## Au3Ca3In (space group Pnma)
ML-r2SCAN results
ΔHf: -0.80 eV/atom

## As2Co4GaGe (space group Pm)
ML-r²SCAN+rVV10 results
ΔHf: -0.15 eV/atom

## BiCoF5 (space group C2/c)
ML-r²SCAN+U results
ΔHf: -2.43 eV/atom

## N5ScV2Zn (space group P-1)
ML-r2SCAN results
ΔHf: -1.02 eV/atom